Rh3AgAu4 [P4/mmm, tetragonal] | ML-r2SCAN | G 45.6 GPa
V2Be3Si [P6/mmm, hexagonal] | ML-r2SCAN | estimated bandgap energy 0.00 eV
SnSi16O32 [P2/m, monoclinic] | ML-r2SCAN | ion-clamped dielectric constant (r²SCAN) 2.46
Hf3O3N2 [Cm, monoclinic], Cl_i defect | an ML model of the study of a defect (r2SCAN, against HSE06's band edges, with one trapped carrier's self-interaction removed) (remark: further charges may be stable) | ΔHf of the defect at EF = E_VBM + Eg/2 in its most favorable growth limit 3.13 eV
SiGe6Sb2H18Cl4 [P21/c, monoclinic], (011) slab | ML-r2SCAN+rVV10 | surface energy 0.13 J m-2
Ac3YO6 [R-3, rhombohedral], (0001) slab, from the bulk band edges | ML-r2SCAN | E_vac − E_VBM 3.72 eV
Y9NbAl3Cl3O19 [P-1, triclinic], (011) slab | ML-r2SCAN | E_vac − E_VBM 6.23 eV
TiMnAl [Amm2, orthorhombic] | ML-r2SCAN | bulk modulus B0 101 GPa
glassy SiN0.176 (density 2.321 g/cm³) | ML-r2SCAN (remark: a learned potential made the glass) | εs 16.0
Ra2SrCa2MgO6 [P-3m1, trigonal] | ML-r2SCAN | ion-clamped dielectric constant 3.83
Mg4Mn2Al9C12 [P63/mcm] | ML-PBEsol | estimated bandgap energy 0.00 eV
PbF2(111) [Fm-3m] covered by NbB2(11-20) [P6/mmm], fit 3 | ML-r2SCAN+rVV10 with HSE06 band edges (remark: this method failed a lab check) | φBn 1.90 eV